These calculated values have been blurred a little, so none is exact.

In this work, the vacancy formation energy for migration of the Nb_{Ir}–V_{Ir} pair in iridium (Fm-3m, fcc) at the approximate DFT-r2SCAN level is about 1.66 eV.
The approximate DFT-r2SCAN prediction for the energy of segregation to the interface from within Si0.5Ge0.5 of the Si0.5Ge0.5/Si(110) heterostructure with an interfacial Ge or Si atom replaced by C (0.6×10¹⁴ per cm²) (remark: the alloy is an ordered stand-in) is about -0.13 eV.
Entry for As on Si's site next to interstitial F in α-quartz SiO2 (P3221) (remark: F_i can rearrange into a lower defect): approximate DFT-HSE06 binding energy of the complex (positive means attraction) for (As_{Si}–F_{i})[+] formed from As_{Si}[+] + F_{i}[0] = -0.03 eV.
The approximate DFT-r2SCAN functional places the migration energy barrier along the [0 0 1] direction for In interstitial migration in germanium dioxide (P3121, α-quartz, triply positive) at 0.55 eV.
In the approximate r²SCAN with HSE06 band edges description of the 3C-SiC(110)/ZrC interface (remark: this method failed its lab check), the φBn is 0.0 eV.
For a system consisting of migration of the Cu_{Rh}–V_{Rh} pair in rhodium (Fm-3m, fcc), the approximate DFT-r2SCAN Q (diffusion) is about 3.78 eV.
Our approximate DFT-r2SCAN estimate of the energy change on moving the impurity from bulk germanium to the interface for substitutional In on Ge or Si sites at the Ge/Si0.25Ge0.75(001) interface (0.79×10¹⁴ per cm²) (remark: the alloy is an ordered stand-in) is about -0.06 eV.
If approximate DFT-r2SCAN is used for Hg-doped Cu at 650 K, the resulting Gibbs free energy of grain boundary segregation is about -0.71 eV.
If approximate r²SCAN+rVV10 with HSE06 band edges is used for a bilayer with BiTeCl on top of phosphorene (remark: unreliable, as it has next to no gap), the resulting CBO (BiTeCl relative to phosphorene) is -1.4 eV.
Based on approximate DFT-r2SCAN, the dopant–vacancy binding energy (positive for a bound pair) for Au migration by the vacancy mechanism in W (Im-3m, bcc, on W's site, paired with a vacancy of W) is estimated at about 0.9 eV.
In this work, the E_seg,min for Mn-doped Ru at 600 K at the approximate DFT-r2SCAN level is about -0.4 eV.
For the SrZrO3/BaHf0.25Ti0.75O3 heterojunction grown on NdScO3(001) (remark: this method failed a lab check: barrier for electrons), the CBO (BaHf0.25Ti0.75O3 relative to SrZrO3) at the approximate dielectric-dependent hybrid+SOC level of theory is about -1.99 eV.
The approximate DFT-r2SCAN result for the Gibbs free energy of grain boundary segregation of Pb in Ag at 650 K is about -0.25 eV.
The table lists the approximate r²SCAN+rVV10 with HSE06 band edges φBn for the interface between Ni(111) and β-NaFeO2-structured LiGaO2(010) as about 1.92 eV.
The approximate r²SCAN+rVV10 with HSE06 band edges number for the VBO (Bi2Te2Se relative to PbFI) of a bilayer with PbFI on top of Bi2Te2Se (remark: this method failed a lab check: barrier for holes) is about 1.5 eV.
For Ge interstitial migration in lanthanum aluminate (R-3c, rhombohedral, net charge +4), approximate DFT-HSE06 gives the migration energy barrier along the [1 2 -1] direction as 1.5 eV.
Density functional theory with approximate r²SCAN with HSE06 band edges puts the φBp for the CdSe(000-1)/ScSi interface (remark: this method failed a lab check: a barrier's change between two contacts on one III–V crystal; this method failed a lab check: a barrier's change between two nitrides or other such compounds on Si or Ge) at 1.43 eV.
In this work, the maximum saddle-point energy of jumps in which the solute moves for migration of the Nb_{Sn}–V_{Sn} pair in tin dioxide (P42/mnm, rutile, triply negative) at the approximate DFT-HSE06 level is 2.97 eV.
